According to ML-r²SCAN+rVV10, a Cs<sub>24</sub>KMn<sub>3</sub>AgI<sub>20</sub>(213) slab (space group I4/mmm, No. 139) has a γ<sub>surf</sub> of 0.20 J/m². At the ML model of a dielectric-dependent hybrid+SOC level, AgNbO3/BiGa0.25Sc0.75O3 on KNbO3(001) (remark: this method failed a lab check) shows a VBM of AgNbO<sub>3</sub> relative to BiGa<sub>0.25</sub>Sc<sub>0.75</sub>O<sub>3</sub> of -0.05 eV. According to ML-HSE06, KCsThO<sub>3</sub> (space group C2/c, No. 15) has a static relative permittivity of 13.2. At the ML-r²SCAN+rVV10 level, monolayer HfS2 on Bi(0001) shows an ideal work of separation (unrelaxed) of 0.29 J/m². According to ML-r²SCAN+U, Hg<sub>3</sub>Mo<sub>6</sub>W<sub>3</sub>O<sub>22</sub> (space group P-1, No. 2) has an enthalpy of formation of -1.89 eV/atom. At the ML-r²SCAN+rVV10 level, an ordered CdSn<sub>0.5</sub>Si<sub>0.5</sub>N<sub>2</sub>(010) slab (space group Pmn2<sub>1</sub>, No. 31) shows an IP of 4.74 eV. According to ML-r2SCAN, a LiInS(11-1) slab (space group C2/m, No. 12) has a γ<sub>surf</sub> of 0.25 J/m². According to ML-HSE06+D3, InAs<sub>2</sub>S<sub>4</sub>I (space group P-1, No. 2) has an estimated E<sub>gap</sub> of 2.16 eV.